Estimated by a model fitted to DFT

According to estimated hybrid DFT (HSE06), a pair made of hafnium-site manganese and hafnium-site scandium (Mn_{Hf}–Sc_{Hf}) in monoclinic hafnium(IV) oxide (remark: shallow levels aren't counted) has a transition level below conduction band (-2/-3) of 2.59 eV.